Machine-learning estimates, not calculations

[ML-r2SCAN+rVV10] hexagonal MoC (10-10) grown on cubic YNiSb (110) (remark: this method failed a lab check: work of separation): work of separation per unit area = 3 J m-2
[ML-r2SCAN+rVV10] hexagonal LaGa2 (0001) grown on hexagonal ZnS (0001)A (remark: this method failed a lab check: work of separation): work of separation per unit area = 1.7 J m-2
[ML-r2SCAN+rVV10] cubic Yb (111) grown on hexagonal Ru (10-11): work of separation per unit area = 3.3 J m-2
[ML-r2SCAN+rVV10] cubic ZrRh3 (100) grown on tetragonal Ta2Se (001): work of separation per unit area = 1.7 J m-2
[ML-r2SCAN+rVV10] R-3c Ni3C(11-23) on Pnnm Pd2B(101): work of separation per unit area = 3.6 J m-2
[ML-r2SCAN+rVV10] monoclinic MoTe2 (001) grown on orthorhombic In4Se3 (010) (remark: this method failed a lab check: work of separation): work of separation per unit area = 0.2 J m-2
[ML-r2SCAN+rVV10] orthorhombic CoAsS (010) grown on cubic CuBr (100): work of separation per unit area = 0.9 J m-2
[ML-r2SCAN+rVV10] Ga (010) on NbC (001) (rock salt type) (remark: this method has passed no lab check, and failed one on pairs that react): interface separation energy = 1.6 J m-2
[ML-r2SCAN+rVV10] trigonal TiTe2 (0001) grown on rhombohedral NiS (11-20): work of separation per unit area = 0.4 J m-2
[ML-r2SCAN+rVV10] Pm-3m PdCu3(110) on Pm-3m BaSnO3(110) (remark: this method failed a lab check: work of separation): work of separation per unit area = 1.6 J m-2
[ML-r2SCAN+rVV10] Fd-3m LiZn(111) on Fm-3m BaF2(111) (remark: this method failed a lab check: work of separation): work of separation per unit area = 1 J m-2
[ML-r2SCAN+rVV10] trigonal BaMg2P2 (10-11) grown on trigonal Mg3Sb2 (10-11): work of separation per unit area = 1.1 J m-2
[ML-r2SCAN+rVV10] orthorhombic YScO3 (001) grown on orthorhombic LaRhO3 (001): work of separation per unit area = 3.6 J m-2
[ML-r2SCAN+rVV10] R-3 MnTiO3(01-12) on Pm-3m TlCl(100): work of separation per unit area = 0.4 J m-2
[ML-r2SCAN+rVV10] orthorhombic NiB (110) grown on cubic NaI (100) (remark: this method failed a lab check: work of separation): work of separation per unit area = 0.6 J m-2
[ML-r2SCAN+rVV10] monoclinic Cu2GeSe3 (010) grown on cubic ZnSe (110): work of separation per unit area = 1.1 J m-2
[ML-r2SCAN+rVV10] tetragonal Cu2ZnGeS4 (001) grown on rhombohedral NaNO3 (10-11): work of separation per unit area = 0.3 J m-2
[ML-r2SCAN+rVV10] Pm-3m LaPb3(111) on R-3m PtTe(0001): work of separation per unit area = 1 J m-2
[ML-r2SCAN+rVV10] tetragonal SnF4 (001) grown on orthorhombic SrBi2Ta2O9 (100): work of separation per unit area = 0.4 J m-2
[ML-r2SCAN+rVV10] Cd (0001) on RuB2 (210) (ruthenium diboride type) (remark: this method has passed no lab check, and failed one on pairs that react): interface separation energy = 1.9 J m-2
[ML-r2SCAN+rVV10] trigonal SiTe2 (0001) grown on monoclinic TiO (20-1): work of separation per unit area = 1.9 J m-2
[ML-r2SCAN+rVV10] cubic Fe4N (110) grown on tetragonal HfSiO4 (101) (remark: this method failed a lab check: work of separation): work of separation per unit area = 2.3 J m-2
[ML-r2SCAN+rVV10] hexagonal SrPd5 (0001) grown on cubic ThTe (110): work of separation per unit area = 3.4 J m-2
[ML-r2SCAN+rVV10] hexagonal NbB2 (10-11) grown on cubic Nb3Sn (110): work of separation per unit area = 4.4 J m-2